In place of calculations or measurements, all entries below give a machine-learned model's estimate of what the named method would yield. Some random noise has been added.

Turning to F occupying one Ge site adjacent to Fe on the Ge sublattice in SiGe, the surrogate HSE06 pair binding strength (energy by which the neutral pair lies below its separate neutral constituents) amounts to 1.4 eV.
System: rock salt-type VC(110) covered first with Cl at a coverage of 0.81 ML and then with In(101) (remark: this method has passed no lab check, and failed one on pairs that react); functional: surrogate r2SCAN+rVV10; relaxed work of adhesion: 0.8 J/m².
Surrogate r2SCAN | TiN(001) bonded to OsO2(110) (rutile structure) with Cl at a dose of 1.0e15 cm^-2 in between (remark: not checked against measurements) | relaxed interfacial work of separation | 0.22 J/m²
Estimated binding energy of the added interstitial for Ge (Fd-3m) containing interstitial Ru attached to a cluster of three N substituted next to a vacancy (remark: all defects neutral) (surrogate HSE06): 1.5 eV.
Going by surrogate HSE06, the pair binding energy (neutral charge states, negative if unbound) for Sn occupying one Al site next to one Te atom in place of a host O atom in θ-Al2O3 should be about -0.1 eV.
The value we adopt for the surrogate r2SCAN impurity-modified work of separation of an overlayer of Pt3Sn(111) on SiO2(0001) (quartz structure) with 1.1e15 atoms/cm² of Mg at the buried interface (remark: not checked against measurements) is 0.11 J/m².
In this work, the relaxed separation work (lower of the values for leaving the impurity on the film or on the substrate) for Sn(100) on ruthenium diboride-type OsB2(210) with 2.5e14 atoms/cm² of Mg trapped beneath the film (remark: this method has passed no lab check, and failed one on pairs that react) at the surrogate r2SCAN+rVV10 level is 1.60 J/m².
The entry for the O interstitial at the amorphous Ti0.8Zr0.2O2/Ge(001) interface (remark: an idealized interface; a learned potential made the glass) records the surrogate r2SCAN segregation energy as about -0.9 eV.
Note that the surrogate HSE06 binding energy (separated minus paired, all defects neutral) for the Ga monovacancy paired with the Ti_i defect at nearest-neighbour distance in InGaAs2 (P-4m2) is 3.5 eV.
What does surrogate r2SCAN+rVV10 give for the work of separation (relaxed, with the impurity staying on whichever surface gives the lower energy) of Sn(100) on rhombohedral trifluoride-type AlF3(01-12) with Cr at 0.80 monolayer coverage between them (remark: this method failed a lab check: a work of adhesion's change between two substrates)? 0.5 J/m².
The short answer is that the surrogate r2SCAN interface segregation energy (lowest-energy interface site minus semiconductor bulk site) for an extra Au atom between lattice sites at the interface that Si(111) forms with Yb3Ge5 (remark: an idealized interface) is -2.25 eV.
Note on the Ag_i defect in the interfacial region of Rh/Ge(110) (remark: an idealized interface): solute segregation energy (energy with the dopant at its preferred interface site less that with it in the semiconductor) with surrogate r2SCAN is about -2.1 eV.
